a-(Hf$_{0.82}$Ti$_{0.1}$Zr$_{0.08}$)O$_{2}$ | ML-r2SCAN with HSE06's shift (remark: a learned potential made the glass; this method failed a lab check) | refractive index at 633 nm 2.131
a-(La$_{0.64}$Sc$_{0.36}$)$_{2}$O$_{3}$ | ML-r2SCAN with HSE06's shift (remark: a learned potential made the glass; this method failed a lab check) | refractive index at 633 nm 2.088
a-Al-La-Ti-O (cation ratio Al:La:Ti = 69:19:12) | ML-r2SCAN with HSE06's shift (remark: a learned potential made the glass; this method failed a lab check) | refractive index at 633 nm 1.843
a-Ti-Ta-Si-O (cation ratio Ti:Ta:Si = 66:27:7) | ML-r2SCAN with HSE06's shift (remark: a learned potential made the glass; this method failed a lab check) | refractive index at 633 nm 2.252
amorphous In61Ge25Si14 oxide | ML-r2SCAN with HSE06's shift (remark: a learned potential made the glass; this method failed a lab check) | refractive index at 633 nm 1.927
a-(Zr$_{0.59}$Ge$_{0.26}$Ti$_{0.15}$)O$_{2}$ | ML-r2SCAN with HSE06's shift (remark: a learned potential made the glass; this method failed a lab check) | refractive index at 633 nm 2.096
a-Zn-Sn-Zr-Bi-O (cation ratio Zn:Sn:Zr:Bi = 41:39:16:4) | ML-r2SCAN with HSE06's shift (remark: a learned potential made the glass; this method failed a lab check) | refractive index at 633 nm 2.081
a-IGTO (In:Ga:Sn = 57:22:21) | ML-r2SCAN with HSE06's shift (remark: a learned potential made the glass; this method failed a lab check) | refractive index at 633 nm 2.076
amorphous Al60Si22Zr14Ta4 oxide | ML-r2SCAN with HSE06's shift (remark: a learned potential made the glass; this method failed a lab check) | refractive index at 633 nm 1.732
amorphous Sn42Mo30Al28 oxide | ML-r2SCAN with HSE06's shift (remark: a learned potential made the glass; this method failed a lab check) | refractive index at 633 nm 1.947
amorphous Si65Ga25Ca10 oxynitride with 23% N | ML-r2SCAN with HSE06's shift (remark: a learned potential made the glass; this method failed a lab check) | refractive index at 633 nm 1.704
a-Si$_{29.3}$La$_{5.1}$Ti$_{1.8}$O$_{51.7}$N$_{12.1}$ | ML-r2SCAN with HSE06's shift (remark: a learned potential made the glass; this method failed a lab check) | refractive index at 633 nm 1.718
a-Ge-Zn-W-Hf-O (cation ratio Ge:Zn:W:Hf = 37:37:18:8) | ML-r2SCAN with HSE06's shift (remark: a learned potential made the glass; this method failed a lab check) | refractive index at 633 nm 1.881
amorphous Ga84Sn16 oxide | ML-r2SCAN with HSE06's shift (remark: a learned potential made the glass; this method failed a lab check) | refractive index at 633 nm 1.932
amorphous La60Ni40 oxide | ML-r2SCAN with HSE06's shift (remark: a learned potential made the glass; this method failed a lab check) | refractive index at 633 nm 2.102
a-IGTO (In:Ga:Sn = 74:14:12) | ML-r2SCAN with HSE06's shift (remark: a learned potential made the glass; this method failed a lab check) | refractive index at 633 nm 2.108